Surrogate-model predictions

Task: estimate the estimated r2SCAN+rVV10 result for Fm-3m Au(110) on Pnma CsPbBr3(010) (remark: this method failed a lab check: work of separation).
Answer: interfacial work of separation 0.73 J/m²

Q: What does estimated r2SCAN+rVV10 give for an Yb (100) (Fm-3m)/RbO (011) (Immm) junction (remark: this method failed a lab check: work of separation)?
A: The interfacial work of separation is 0.37 J/m².

Q: What does estimated r2SCAN+rVV10 give for R32 Ni3S2(01-12) on Fd-3m Y2Ti2O7(110) (remark: this method failed a lab check: work of separation)?
A: The interfacial work of separation is 0.77 J/m².

Task: estimate the estimated r2SCAN+rVV10 result for Rh (111) on a Sn-terminated Zr2SnC (0001) substrate (remark: this method has passed no lab check, and failed one on pairs that react).
Answer: interfacial work of separation 3.77 J/m²

Q: What does estimated r2SCAN+rVV10 give for P42/nmc ZrO2(101) on F-43m SiC(111)B?
A: The interfacial work of separation is 2.25 J/m².

Task: estimate the estimated r2SCAN+rVV10 result for P63/mmc Cr2AlC(10-10) on P-3m1 SiTe2(0001).
Answer: interfacial work of separation 1.18 J/m²

Q: What does estimated r2SCAN+rVV10 give for a VNi3 (112) (I4/mmm)/CoSi2 (111) (Fm-3m) junction?
A: The interfacial work of separation is 4.19 J/m².

Q: What does estimated r2SCAN+rVV10 give for P4/nmm InBi(102) on P-31m Ta2N(10-10)?
A: The interfacial work of separation is 2.04 J/m².

Task: estimate the estimated r2SCAN+rVV10 result for a NbRu (111) (P4/mmm)/As2Te3 (001) (C2/m) junction (remark: this method failed a lab check: work of separation).
Answer: interfacial work of separation 3.04 J/m²

Q: What does estimated r2SCAN+rVV10 give for P63/mmc GaSe(0001) on Cmcm Ta3N5(001)?
A: The interfacial work of separation is 0.39 J/m².

Task: estimate the estimated r2SCAN+rVV10 result for Immm LiC(101) on Fm-3m CdF2(110).
Answer: interfacial work of separation 1.23 J/m²

Task: estimate the estimated r2SCAN+rVV10 result for a Ta2B (101) (I4/mcm)/LaBi (100) (Fm-3m) junction.
Answer: interfacial work of separation 2.12 J/m²